These calculated values have been blurred a little, so none is exact.

If approximate r2SCAN meta-GGA is used for S migration by the interstitial mechanism in Y3Al5O12 (Ia-3d, garnet, charge -2) (remark: r2SCAN's barrier changed by +0.52 eV from the smaller supercell to the larger, so it may not be converged in the cell's size; In r2SCAN a form with the displaced host atom further from the guest, or the host further rearranged, lies up to 0.4 eV below the lowest compact form), the resulting upper bound on the migration barrier (in all three dimensions) is about 2.28 eV.
The approximate r²SCAN+rVV10 with HSE06 band edges result for the electron barrier from the lower sheet into the upper of ZrSeS on MoTe2 is about -0.73 eV.
When a missing magnesium atom neighboring a nitrogen dopant on an oxygen site in B1 MgO (remark: N_O–v_Mg can rearrange into a lower defect) is treated with approximate PBE0, the binding energy (positive if they attract) (N_O(+1) + v_Mg(0) → N_O–v_Mg(+1)) is 3.55 eV.
Within approximate r2SCAN meta-GGA, the partition energy (inside AlN less inside GaN) for the AlN/GaN(0001) heterojunction with an interfacial S_N defect (at a coverage of 2.85 × 10¹⁴ atoms cm⁻²) comes to about 0.79 eV.
If approximate r2SCAN meta-GGA is used for a (10-12) grain boundary in Ru with its tight atom taken out, in a 3-fold cell, the resulting segregation energy per defect is about -1.34 eV.
Note on sodium at an interstitial site neighboring a zirconium dopant on a silicon site in low quartz (SiO<sub>2</sub>): binding energy (positive if they attract) (between neutral defects) with approximate HSE06 hybrid DFT is about 1.04 eV.
As for a nitrogen dopant on an oxygen site neighboring an aluminum dopant on a lanthanum site in A-La<sub>2</sub>O<sub>3</sub>, the metastable transition level below conduction band (0/-1) with approximate HSE06 hybrid DFT comes out at 3.2 eV.
The predicted transition level above valence band (-1/-3) for interstitial nitrogen in w-AlN, using approximate HSE06 hybrid DFT, is about 4.64 eV.
This section concerns Sb in place of Ge or Si at the interface of Si0.75Ge0.25 on Si(110) (1.19×10¹⁴ per cm²) (remark: the alloy is an ordered stand-in), whose segregation energy (from the interior of Si) in approximate HSE06 hybrid DFT is 0.0 eV.
Our approximate r2SCAN meta-GGA estimate of the binding energy (positive if they attract) (Si_Sc(-1) + Si_Sc(-1) → Si_Sc–Si_Sc(-2)) for a silicon dopant on a scandium site neighboring a silicon dopant on a scandium site in bixbyite Sc<sub>2</sub>O<sub>3</sub> is about 0.4 eV.
Turning to a Sn contact on O-terminated diamond(110) (remark: this method failed its lab check), the approximate r²SCAN with HSE06 band edges electron barrier amounts to 4.46 eV.
